- amorphous Si0.76La0.24O1.321N0.373: an ML model of a learned potential density 3.57 g/cm³
- amorphous 56SiO2–44MgO (mol%): an ML model of a learned potential density 2.54 g/cm³
- a-SiTiTaON (28.2 at.% Si, 3 at.% Ti, 2.4 at.% Ta, 62.4 at.% O and 4 at.% N): an ML model of a learned potential density 2.65 g/cm³
- amorphous As71Ca29 oxynitride with 34% N: an ML model of a learned potential density 3.98 g/cm³
- amorphous Ge30Sb22Si15Te18Se15: an ML model of a learned potential density 4.88 g/cm³
- amorphous Al0.64Si0.36O1.14N0.36: an ML model of a learned potential density 2.81 g/cm³
- amorphous Ge26Si9Se65: an ML model of a learned potential density 3.79 g/cm³
- amorphous Ga8Se82S10: an ML model of a learned potential density 3.98 g/cm³
- amorphous 45La2O3–35.1Al2O3–19.8SiO2 (mol%): an ML model of a learned potential density 4.76 g/cm³
- amorphous Si0.83Ti0.17O1.607N0.262: an ML model of a learned potential density 2.49 g/cm³
- amorphous Te0.86Al0.14O1.602N0.218: an ML model of a learned potential density 4.52 g/cm³
- amorphous 58.2SiO2–22La2O3–12.1Al2O3–7.8Ta2O5 (mol%): an ML model of a learned potential density 4.44 g/cm³
- amorphous As22Ge21S37Te20: an ML model of a learned potential density 3.85 g/cm³
- amorphous Si28As72: an ML model of a learned potential density 3.97 g/cm³
- amorphous Si0.78Al0.16Ti0.06O1.147N0.515: an ML model of a learned potential density 2.63 g/cm³
- amorphous Sb20Si11Se69: an ML model of a learned potential density 4.42 g/cm³
- amorphous Ga15Sb16Si11Te51Se7: an ML model of a learned potential density 5.02 g/cm³
- amorphous Ge46Si14Se26S14: an ML model of a learned potential density 3.94 g/cm³
- amorphous 65Al2O3–20.5SrO–6Y2O3–8.5SiO2 (mol%): an ML model of a learned potential density 3.27 g/cm³
- amorphous Ge35As25Te33S7: an ML model of a learned potential density 4.96 g/cm³
- amorphous Sb15Ga19S66: an ML model of a learned potential density 3.48 g/cm³
- amorphous Si0.87Y0.13O1.581N0.236: an ML model of a learned potential density 2.70 g/cm³
- amorphous Ga24Sb12Al14Se50: an ML model of a learned potential density 4.57 g/cm³
- amorphous Ta35Si35Sc30 oxide: an ML model of a learned potential density 4.64 g/cm³